| crystal | functional | remark | static dielectric constant |
|---|---|---|---|
| amorphous Si64La22Sr14 oxide | ML-DFT-r2SCAN | a learned potential made the glass | 9.4 |
| amorphous La52Hf26Ta22 oxide | ML-DFT-r2SCAN | a learned potential made the glass | 22.3 |
| glassy Mg9Hf | ML-DFT-r2SCAN | a learned potential made the glass | 13.6 |
| Ge13.9Zn9.9Sn7Zr5.9O63.4 glass | ML-DFT-r2SCAN | a learned potential made the glass | 12.8 |
| a-Sc$_{0.39}$B$_{0.35}$Si$_{0.26}$O$_{1.63}$ | ML-DFT-r2SCAN | a learned potential made the glass | 8.4 |
| Al17.2Lu17.6Si4.3O60.9 glass | ML-DFT-r2SCAN | a learned potential made the glass | 10.8 |
| Si–Hf–O–N glass (31 at.% Si, 3.1 at.% Hf, 61.3 at.% O and 4.6 at.% N) | ML-DFT-r2SCAN | a learned potential made the glass | 4.74 |
| Ta18.8Al9.7Ba5O66.5 glass | ML-DFT-r2SCAN | a learned potential made the glass | 14.0 |